Estimates, from a fitted model

Table. ML-estimated band gap energy [electron volts].
europium mercury tin telluride (EuHgSnTe₄) (Ama2): 1.1
W₃Li₆Se₂O₁₈: 4.1
cobalt zinc iron oxide (Co₀.₂₁Zn₀.₇₉Fe₂O₄) (Fd3̄m): 1.9
InAs₀.₄₃P₀.₅₇: 0.9
La₅Sr₆.₃₃Se₅.₆S₁.₄O₄: 2.3
Sr₂Ni₀.₅₄Zn₀.₄₆TeO₆: 3.8
dysprosium samarium chromium oxide (Dy₀.₉₅Sm₀.₀₅CrO₃): 3.2
Ge₀.₆Ru₀.₄O₂: 1.5